Compound	Space group	Method	Average electron effective mass [m0]
triclinic LaSrRu$_2$O$_6$	P1	ML-r2SCAN+U	2.76
PbMoO4	Pnc2	ML-r2SCAN+U	2.8
trigonal ZnSnF$_4$	P3$_2$12	ML-r2SCAN	0.83
monoclinic Rb$_2$HgTeS	P2$_1$/m	ML-r2SCAN+rVV10	0.277
cubic Fr$_2$NaScI$_6$	Fm$\bar{3}$m	ML-r2SCAN+rVV10	2.70
triclinic C$_{20}$H$_{32}$Se$_2$Ge$_4$	P$\bar{1}$	ML-r2SCAN+rVV10	2.9
monoclinic Cs$_2$CuAsO$_4$	P2$_1$/m	ML-r2SCAN	0.65
tetragonal Cs$_4$GeSb$_2$Se	I$\bar{4}$	ML-r2SCAN, without spin-orbit coupling, over all directions	0.78
trigonal Nb$_2$Sn$_3$As$_4$O$_{18}$	P$\bar{3}$1c	ML-r2SCAN	2.39
monoclinic Y(OH)$_2$Br	P2$_1$/m	ML-r2SCAN+rVV10	1.12
Al4CdP4SeS	Pnma	ML-r2SCAN	0.54
In2ScI2Br2	P21/c	ML-r2SCAN+rVV10	1.91